Estimated by a model fitted to DFT

- monoclinic hafnium oxide (space group P2_1/c, monoclinic), N–Cu defect pair (N_i–Cu_i): ML-HSE06 hybrid DFT binding energy (energy released on pairing) for (Cu_i-N_i)^{-2} from Cu_i^{+1} + N_i^{-3} 1.44 eV